# Surrogate-model predictions for known or invented materials (not first-principles results)

Y3RuIr2 (P-3m1), (01-11) surface
functional: ML-DFT-r2SCAN
E_ads(F) from r2SCAN: -2.52 eV

Mg6MnPd6Au3 (#65), (010)-oriented surface
functional: ML-DFT-r2SCAN
specific surface energy: 1.16 J/m²

Th3Cu4P4O2 (#139)
functional: ML-DFT-r2SCAN
predicted energy band gap: 0.00 eV

SrLaCu4 (P6/mmm), (10-13) surface
functional: ML-DFT-r2SCAN
electron work function: 2.89 eV

Zn8Ge4Si4SbP15 (P1)
functional: ML-DFT-r2SCAN
electron effective mass: 0.50 m_0

YZrW2 (P63/mmc)
functional: ML-DFT-r2SCAN
G-modulus: 47.6 GPa

CoAgPSe3 (#14)
functional: ML-r2SCAN+rVV10
m_h: 1.89 m_0

Au2TlBi2 (#139)
functional: ML-DFT-r2SCAN
G-modulus: 11.6 GPa

C12H15ClO3 (#4)
functional: ML-r2SCAN+rVV10
bulk elastic modulus: 11.7 GPa

Ru2HfSi (#194), (0001)-oriented surface
functional: ML-RPBE
OH adsorption energy using the revised PBE functional of Hammer, Hansen and Nørskov: -1.34 eV

amorphous La56Nb44 oxide
functional: ML-DFT-r2SCAN
remark: a learned potential made the glass
static dielectric constant: 22.8

amorphous Te46W29Ga25 oxide
functional: ML-r2SCAN+rVV10
remark: a learned potential made the glass
mass density (ρ): 5.57 g cm⁻³

SrIrSi (Pnma), (201) surface
functional: ML-DFT (LDA)
electron work function: 3.00 eV

Nb5TiNiIrAs6 (#8)
functional: ML-DFT-r2SCAN
G-modulus: 80 GPa

amorphous Ta46In38Hf16 oxide
functional: ML-r2SCAN with HSE06's shift
remark: a learned potential made the glass; this method failed a lab check
predicted optical band gap E_g from the Tauc plot: 4.42 eV

Bi2AsSe (#123), (110)-oriented surface
functional: ML-RPBE
hydrogen adsorption energy calculated with the RPBE functional: 0.25 eV